Compound, Symmetry, Method, Result
Ba2GaVO5, Ima2, ML-HSE06 hybrid DFT, high-frequency relative permittivity 4.0
LiAlB2O6, C2/c, ML-r2SCAN meta-GGA, high-frequency relative permittivity 3.3
Mg2CdS3, Cmc2_1, ML-r2SCAN meta-GGA, high-frequency dielectric constant ε∞ (r2SCAN) 4.2
Ho2MnSe4, Fd-3m, ML-r²SCAN and r²SCAN+rVV10, high-frequency relative permittivity 6.3
SrCaHf4O10, P1, ML-HSE06 hybrid DFT, high-frequency relative permittivity 3.9
Cd2SnSiAs4, I-4, ML-r2SCAN meta-GGA, high-frequency dielectric constant ε∞ (r2SCAN) 13
Mg3V2O8, R-3m, ML-r²SCAN and r²SCAN+rVV10, high-frequency relative permittivity 3.7
Li2GePd4F13, P-3, ML-HSE06 hybrid DFT, high-frequency relative permittivity 2.9
Ag9BS6, P1, ML-r2SCAN meta-GGA, high-frequency relative permittivity 9
Pb3SnSe3O, R3m, ML-r2SCAN meta-GGA, high-frequency dielectric constant ε∞ (r2SCAN) 14
MgSb4Se7, C2/m, ML-HSE06 hybrid DFT, high-frequency relative permittivity 15
C6H8KNO4, C2/c, ML-HSE06 hybrid DFT, high-frequency relative permittivity 2.4
Mg3Te2O, Cc, ML-r2SCAN meta-GGA, high-frequency dielectric constant ε∞ (r2SCAN) 5.0
BaAgP, P63/mmc, ML-r²SCAN and r²SCAN+rVV10, high-frequency relative permittivity 11
Ag2CaSnTe4, I-4, ML-r2SCAN meta-GGA, high-frequency dielectric constant ε∞ (r2SCAN) 8
ZnTiWO6, P-31c, ML-HSE06 hybrid DFT, high-frequency relative permittivity 5.0